Machine-learning estimates for possibly hypothetical materials (not simulated directly):

crystal, symmetry, theory, result
Zr6Rh5Ni, "P4/ncc, No. 130", ML-r2SCAN, color coordinate L* 71.2
Y6ZnGe9Ir12Rh2, "Pmm2, No. 25", ML-r2SCAN, unscreened plasma energy of the conduction electrons 2.94 eV
CsAlNb2O7, "P-1, No. 2", ML-r2SCAN shifted to the HSE06 gap, birefringence Δn at long wavelengths 0.059
SrAuNiGe2, I-4m2, ML-r2SCAN, interband imaginary permittivity ε″ at 0.75 eV 23.2